Estimated by a model fitted to DFT

## h-BN (P63/mmc), Mg on B's site next to interstitial C
ML-estimated HSE06 results
remark: shallow levels aren't counted
(+/0) defect level above the top of the valence band: 2.12 eV

## alpha-BeO, ($\mathrm{V_{Be}}$–$\mathrm{Cl_{O}}$) defect complex
ML-predicted HSE06 results
remark: shallow levels aren't counted
(+/0) defect level above the top of the valence band: 1.93 eV

## ordered Hf$_{0.5}$Zr$_{0.5}$O$_{2}$ (Pc), ($\mathrm{Y_{Hf}}$–$\mathrm{Te_{O}}$) defect complex, ordered alloy phase
ML-estimated HSE06 results
remark: shallow levels aren't counted
(+/-) defect level above the top of the valence band: 2.2 eV

## diamond (C), ($\mathrm{O_{C}}$–$\mathrm{F_{C}}$) defect complex
ML-estimated HSE06 results
remark: shallow levels aren't counted
(0/-) defect level above the top of the valence band: 3.74 eV

## wurtzite ZnO (P63mc), N on O's site next to interstitial Na
estimated HSE06 results
remark: shallow levels aren't counted
(+/0) defect level above the top of the valence band: 0.83 eV

## HfO2 (Pca21), interstitial H next to interstitial vanadium (V, which isn't a vacancy)
ML-estimated HSE06 results
remark: shallow levels aren't counted
(-/2-) defect level above the top of the valence band: 5.04 eV

## wurtzite GaN (P63mc), Hf on Ga's site next to interstitial Ga
ML-HSE06 results
remark: shallow levels aren't counted
(2+/0) defect level above the top of the valence band: 2.83 eV

## α-Al$_{2}$O$_{3}$ (R$\bar{3}$c), ($\mathrm{N_{O}}$–$\mathrm{Ga_{Al}}$) defect complex
ML-HSE06 results
remark: shallow levels aren't counted
(+/0) defect level above the top of the valence band: 1.34 eV

## monoclinic ZrO2 (P21/c), Hf on Zr's site next to Te on O's site
surrogate HSE06 results
remark: shallow levels aren't counted
(-/2-) defect level above the top of the valence band: 5.1 eV

## hexagonal La$_{2}$O$_{3}$, ($\mathrm{O_{i}}$–$\mathrm{Cu_{La}}$) defect complex
estimated HSE06 results
remark: shallow levels aren't counted
(-/2-) defect level above the top of the valence band: 2 eV

## 3C-SiC, ($\mathrm{S_{Si}}$–$\mathrm{P_{Si}}$) defect complex
ML-HSE06 results
remark: shallow levels aren't counted
(2+/+) defect level above the top of the valence band: 1.37 eV

## MgO, ($\mathrm{N_{O}}$–$\mathrm{Mn_{Mg}}$) defect complex
estimated HSE06 results
remark: shallow levels aren't counted
(+/0) defect level above the top of the valence band: 2.4 eV